Neither calculated nor measured, every value below is a machine-learned model's estimate of what the named method would find. Some random noise has been added.

The short answer is that the ML-estimated HSE06 neutral complex binding energy for the Sb_Ti substitutional defect immediately neighbouring an extra Zn atom between lattice sites in TiO2 (P42/mnm) is about 0.24 eV.
Question: For one In atom in place of a host Te atom next to the Cu adatom in monolayer MoTe2, what is the binding energy (neutral pair relative to its separate neutral parts, positive if bound) in ML-estimated HSE06? Answer: 1.34 eV.
Property: defect-defect binding energy; system: zinc-blende InP containing the Pd-on-In substitution and one Ti atom in place of a host In atom as nearest neighbours (remark: all defects neutral); ML-estimated HSE06 value: about 1.0 eV.
Method: ML-estimated HSE06; property: pair dissociation energy (energy needed to split the neutral pair into isolated neutral defects); structure: the 1NN complex of the V_O defect with Fe occupying one Zr site in ZrO2; value: 4.1 eV.
Method: ML-estimated HSE06; property: pair stabilization energy (energy saved by combining two neutral defects into a neutral complex); structure: the nearest-neighbour pair of the Br-on-F substitution and the Sr-on-Ca substitution in CaF2; value: 0.7 eV.
The ML-estimated HSE06 result for the binding energy (cost of moving the two defects far apart, all species neutral) of a pair of adjacent defects in quartz-type GeO2 comprising a single Ru atom replacing Ge and an extra O atom between lattice sites is about 2.03 eV.
